tetragonal CdAs₂ (cadmium diarsenide) (I4₁22, no. 98) | ML-r²SCAN | electronic permittivity by r2SCAN: 13
rhombohedral MgBeTeS (R3m, no. 160) | ML-r²SCAN | electronic permittivity by r2SCAN: 5.2
monoclinic Cs₂TiO₃ (cesium metatitanate) (P2₁/c, no. 14) | ML-r²SCAN | electronic permittivity: 3.1
triclinic RuMo₂S₄ (P-1, no. 2) | ML-r²SCAN and r²SCAN+rVV10 | electronic permittivity: 14
orthorhombic Cs₄PH (Immm, no. 71) | ML-r²SCAN | electronic permittivity by r2SCAN: 5.1
triclinic Ta₂NbO₈ (P-1, no. 2) | ML-HSE | electronic permittivity: 4.5
orthorhombic AlTaO₄ (aluminium tantalate) (Cmmm, no. 65) | ML-HSE | electronic permittivity: 4.2
triclinic NaMgZnAlS₄ (P1, no. 1) | ML-r²SCAN | electronic permittivity by r2SCAN: 4.1
triclinic Au₃HSe₂O₈ (P-1, no. 2) | ML-HSE | electronic permittivity: 3.8
monoclinic Sr₂ScUO₆ (P2₁/c, no. 14) | ML-HSE | electronic permittivity: 4.0
cubic Co₄B₆O₁₃ (I-43m, no. 217) | ML-r²SCAN+U and HSE06 | electronic permittivity: 3.2
monoclinic In₂AlPSe₃ (Cm, no. 8) | ML-HSE | electronic permittivity: 6.8
rhombohedral CaFe₃(CO₃)₄ (R3, no. 146) | ML-r²SCAN+U and HSE06 | electronic permittivity: 3.0
triclinic CaFeF₆ (P-1, no. 2) | ML-r²SCAN+U and HSE06 | electronic permittivity: 2.5
AgCu2VSe4 (P-42m) | ML-r²SCAN | electronic permittivity by r2SCAN: 7.1
orthorhombic LiRaSb (Pnma, no. 62) | ML-HSE | electronic permittivity: 9
monoclinic Sr₂ErRuO₆ (P2₁/c, no. 14) | ML-HSE | electronic permittivity: 4.8
rhombohedral Rb₃In(OH)₆ (R-3c, no. 167) | ML-r²SCAN | electronic permittivity: 2.6
orthorhombic SrLaLiSe₃ (Cmcm, no. 63) | ML-HSE | electronic permittivity: 5.4
orthorhombic Tm₂ZnSe₄ (Pnma, no. 62) | ML-HSE | electronic permittivity: 6.0
LiSbUO6 (P3112) | ML-r²SCAN | electronic permittivity by r2SCAN: 4.4
cubic CdBe₃Se₄ (P-43m, no. 215) | ML-r²SCAN | electronic permittivity by r2SCAN: 5.9
triclinic Ba₂AgCuF₈ (P-1, no. 2) | ML-HSE | electronic permittivity: 2.4
tetragonal Rb₂SrP₄O₁₂ (I-4, no. 82) | ML-r²SCAN | electronic permittivity: 2.4
orthorhombic Ba₂PdF₆ (Cmce, no. 64) | ML-HSE | electronic permittivity: 2.4
Cu2CdSiS2Se2 (Fmm2) | ML-r²SCAN | electronic permittivity by r2SCAN: 7.6
monoclinic AgSO₄ (silver(II) sulphate) (C2/c, no. 15) | ML-HSE | electronic permittivity: 4.4
triclinic RbVFe₂F₁₂ (P-1, no. 2) | ML-HSE | electronic permittivity: 2.5
trigonal AgCoCrF₆ (P-31c, no. 163) | ML-r²SCAN+U and HSE06 | electronic permittivity: 2.4
Na4BaBi2 (R-3m) | ML-r²SCAN and r²SCAN+rVV10 | electronic permittivity: 9
rhombohedral NaLaSe₂ (R-3m, no. 166) | ML-HSE | electronic permittivity: 5.2
HoAgS2 (P43212) | ML-r²SCANh | electronic permittivity: 6.3